Ca8Pd2Ga (space group Cm), (11-2) slab / ML-r2SCAN / r2SCAN-calculated sulfur adsorption energy ΔE_S -3.39 eV
amorphous HfO2 with a crystalline Nb3Au overlayer, with 7 interfacial O atoms per nm² / ML-r2SCAN (remark: a learned potential made the glass) / unrelaxed interfacial separation energy per unit area 2.90 J/m²
Fe7Al9 (space group P-4m2), (110) slab / ML-r2SCAN / WF 4.47 eV
In0.625Al0.375As0.5625Sb0.4375–Cd0.9375Hg0.0625S heterointerface, coherently strained to (110)-oriented InP / ML-HSE06 with spin–orbit coupling (remark: this method failed a lab check) / conduction-band offset (Hg0.0625Cd0.9375S minus In0.625Al0.375As0.5625Sb0.4375) -0.61 eV
YPb3/AlGaN2 (000-1) Schottky junction / ML-r²SCAN with HSE06 band edges (remark: this method failed a lab check) / n-SBH 1.78 eV
Im-3m Li(100) on Cc Cu2SnS3(010) / ML-r²SCAN+rVV10 (remark: this method failed a lab check) / W_sep 2.45 J/m²
NaCa2Pt8 (space group R3m), (11-23) slab / ML-r2SCAN / specific surface energy 1.49 J/m²
amorphous SiO2/HfO2 with an oxide layer of 75% Pr and 25% Tc / ML-r2SCAN (remark: a learned potential made the glass; this method failed a lab check; the HfO2 is largely crystalline) / ΔVT -0.493 V
YRhAl2O6 (space group R3) / ML-r2SCAN / optical dielectric constant calculated with r2SCAN 4.80
monolayer ZrNCl on Rh(100) / ML-r²SCAN+rVV10 / unrelaxed separation energy per unit area 0.54 J/m²
AlAsO4 (01-12)/BaSi2O5 (100) junction / ML-r²SCAN+rVV10 (remark: this method failed a lab check) / W_sep 0.80 J/m²
Ba3Co2GeSe4 (space group Cm), (001) slab / ML-r2SCAN / specific surface energy 0.42 J/m²